Surrogate-model predictions

With ML-estimated DFT-HSE06, we obtain for a manganese atom occupying a gallium lattice site neighboring the manganese interstitial (Mn_Ga–Mnᵢ) in hexagonal gallium nitride (remark: shallow levels aren't counted) a transition level ε(+1/0) measured down from the CBM of 0.92 eV. Calculations on an arsenic atom occupying an oxygen lattice site neighboring a gallium atom occupying a silicon lattice site (As_O–Ga_Si) in α-quartz silica with surrogate DFT-HSE06 (remark: shallow levels aren't counted) yield a transition level ε(+2/+1) measured down from the CBM of 6.28 eV. With surrogate DFT-HSE06, we obtain for an oxygen atom occupying a sulfur lattice site neighboring a silicon atom occupying a molybdenum lattice site (O_S–Si_Mo) in 2H-molybdenum disulfide (remark: shallow levels aren't counted) a transition level ε(0/−1) measured down from the CBM of 1.11 eV. With ML-predicted DFT-HSE06, we obtain for Sb on C's site next to interstitial Mn in C (Fd-3m) (remark: shallow levels aren't counted) a transition level ε(+3/+2) measured down from the CBM of 4.33 eV. With ML-predicted DFT-HSE06, we obtain for an arsenic antisite on the gallium site neighboring the vanadium interstitial in zinc-blende gallium arsenide (remark: shallow levels aren't counted) a transition level ε(+1/0) measured down from the CBM of 0.23 eV. With estimated DFT-HSE06, we obtain for an iodine atom occupying an oxygen lattice site neighboring the chromium interstitial (I_O–Crᵢ) in bixbyite indium oxide (remark: shallow levels aren't counted) a transition level ε(+4/+3) measured down from the CBM of 1.72 eV. With estimated DFT-HSE06, we obtain for a copper atom occupying a tungsten lattice site neighboring a rhenium atom occupying a tungsten lattice site (Cu_W–Re_W) in 2H-tungsten disulfide (P6₃/mmc) (remark: shallow levels aren't counted) a transition level ε(0/−1) measured down from the CBM of 1.21 eV. With estimated DFT-HSE06, we obtain for an iron atom occupying an aluminum lattice site neighboring the chromium interstitial (Fe_Al–Crᵢ) in wurtzite aluminum nitride (remark: shallow levels aren't counted) a transition level ε(+1/0) measured down from the CBM of 2.78 eV. Calculations on interstitial Fe next to interstitial H in alpha-quartz GeO2 (P3121) with surrogate DFT-HSE06 (remark: shallow levels aren't counted) yield a transition level ε(+1/0) measured down from the CBM of 0.77 eV. Calculations on Ga on Ge's site next to S on Ge's site in zinc-blende SiGe (F-43m) (an ordered alloy) with ML-estimated DFT-HSE06 (remark: shallow levels aren't counted) yield a transition level ε(+1/0) measured down from the CBM of 0.22 eV. Calculations on a gallium atom occupying an yttrium lattice site neighboring the carbon interstitial (Ga_Y–Cᵢ) in cubic yttrium oxide (Ia-3) with estimated DFT-HSE06 (remark: shallow levels aren't counted) yield a transition level ε(−1/−2) measured down from the CBM of 1.73 eV. With ML-estimated DFT-HSE06, we obtain for a lithium atom occupying a silicon lattice site neighboring a magnesium atom occupying a silicon lattice site (Li_Si–Mg_Si) in beta-silicon nitride (remark: shallow levels aren't counted) a transition level ε(−1/−2) measured down from the CBM of 4.15 eV. Calculations on an arsenic atom occupying a cerium lattice site neighboring a carbon atom occupying an oxygen lattice site (As_Ce–C_O) in ceria (CeO₂) with ML-predicted DFT-HSE06 (remark: shallow levels aren't counted) yield a transition level ε(+1/−1) measured down from the CBM of 0.89 eV. With estimated DFT-HSE06, we obtain for a beryllium atom occupying an aluminum lattice site neighboring a missing aluminum atom (Be_Al–v_Al) in alpha-alumina (R-3c) (remark: shallow levels aren't counted) a transition level ε(−3/−4) measured down from the CBM of 5.19 eV. With ML-predicted DFT-HSE06, we obtain for Ca on Ga's site next to Si on Ga's site in β-Ga2O3 (C2/m) (remark: shallow levels aren't counted) a transition level ε(+1/0) measured down from the CBM of 3.65 eV. Calculations on the carbon interstitial neighboring the nickel interstitial (Cᵢ–Niᵢ) in zircon (ZrSiO₄) with estimated DFT-HSE06 (remark: shallow levels aren't counted) yield a transition level ε(0/−1) measured down from the CBM of 1.89 eV.